Machine-learning estimates, not calculations

- LaSF(001) (P4/nmm)/ScAlN2(010) (Pmc2_1) [wurtzite (10-10)] interface: estimated r2SCAN+rVV10 work of separation 1.05 J/m²